Estimated by a model fitted to DFT

Q: What does ML-estimated r²SCAN+rVV10 give for a tetragonal WO3(001)/orthorhombic perovskite NaMgF3(010) junction?
A: The work of separation is 0.4 J/m².

Task: estimate the ML-estimated r²SCAN+rVV10 result for a cubic TiN(100)/orthorhombic V2B3(111) junction.
Answer: work of separation 2.5 J/m²

Task: estimate the ML-estimated r²SCAN+rVV10 result for a cubic CoSi2(110)/orthorhombic RuAs2(010) junction (remark: this method failed a lab check: work of separation).
Answer: work of separation 2.6 J/m²

Q: What does ML-estimated r²SCAN+rVV10 give for a NiAs-type RhTe(10-11)/D03 Fe3Si(110) junction?
A: The work of separation is 2.9 J/m².

Q: What does ML-estimated r²SCAN+rVV10 give for a cubic YP(100)/NaCl-type HgPo(100) junction?
A: The work of separation is 0.9 J/m².

Task: estimate the ML-estimated r²SCAN+rVV10 result for a rhombohedral Y2C(0001)/trigonal Ce2N2Se(01-11) junction (remark: this method failed a lab check: work of separation).
Answer: work of separation 2.2 J/m²

Q: What does ML-estimated r²SCAN+rVV10 give for a cubic LaMg(100)/rhombohedral Bi(0001) junction?
A: The work of separation is 1.9 J/m².

Q: What does ML-estimated r²SCAN+rVV10 give for Fd-3m YNi2(111) on P-3m1 BaMg2Bi2(0001) (remark: this method failed a lab check: work of separation)?
A: The work of separation is 2.1 J/m².

Task: estimate the ML-estimated r²SCAN+rVV10 result for a hexagonal Ta4AlC3(0001)/hexagonal K3Bi(10-10) junction (remark: this method failed a lab check: work of separation).
Answer: work of separation 1.1 J/m²

Q: What does ML-estimated r²SCAN+rVV10 give for a Fe2P-type Pd2Si(0001)/cubic C(111) junction (remark: this method failed a lab check: work of separation)?
A: The work of separation is 4.1 J/m².

Q: What does ML-estimated r²SCAN+rVV10 give for a TiSi2(010) (Cmcm)/tetragonal Ba4As2O(110) junction (remark: this method failed a lab check: work of separation)?
A: The work of separation is 0.9 J/m².

Task: estimate the ML-estimated r²SCAN+rVV10 result for an α-W(111)/monoclinic CuAl(001) junction.
Answer: work of separation 4.1 J/m²

Task: estimate the ML-estimated r²SCAN+rVV10 result for Pnnm CuSe2(010) on I4/mmm Gd2BiO2(101).
Answer: work of separation 1.3 J/m²

Task: estimate the ML-estimated r²SCAN+rVV10 result for a tetragonal NbRu(110)/hexagonal Ho(10-10) junction.
Answer: work of separation 3.6 J/m²

Task: estimate the ML-estimated r²SCAN+rVV10 result for a D019 Ti3Al(0001)/tetragonal TaRu(101) junction.
Answer: work of separation 4.4 J/m²

Task: estimate the ML-estimated r²SCAN+rVV10 result for a cubic LaNi2(111)/trigonal NiTe2(0001) junction.
Answer: work of separation 2 J/m²

Task: estimate the ML-estimated r²SCAN+rVV10 result for a trigonal MgI2(0001)/monoclinic ZnSiO3(100) junction.
Answer: work of separation 0.4 J/m²

Q: What does ML-estimated r²SCAN+rVV10 give for a L12 ScRh3(110)/hexagonal Hf(0001) junction?
A: The work of separation is 5.9 J/m².

Task: estimate the ML-estimated r²SCAN+rVV10 result for a cubic AuZn(110)/orthorhombic PdSi(101) junction.
Answer: work of separation 2.3 J/m²

Task: estimate the ML-estimated r²SCAN+rVV10 result for a hexagonal Mg(10-11)/cubic PdCu3(110) junction.
Answer: work of separation 2.8 J/m²

Q: What does ML-estimated r²SCAN+rVV10 give for W(110) on top of MoN(0001) (remark: this method has passed no lab check, and failed one on pairs that react)?
A: The work of separation is 4.9 J/m².

Q: What does ML-estimated r²SCAN+rVV10 give for Pnma PbCl2(100) on I-42d CaGeN2(110)?
A: The work of separation is 0.7 J/m².

Task: estimate the ML-estimated r²SCAN+rVV10 result for an orthorhombic CuSe2(101)/pyrite-type PdSb2(110) junction.
Answer: work of separation 1.1 J/m²

Q: What does ML-estimated r²SCAN+rVV10 give for I4/mmm Gd2BiO2(001) on Fm-3m BaF2(111) (remark: this method failed a lab check: work of separation)?
A: The work of separation is 1 J/m².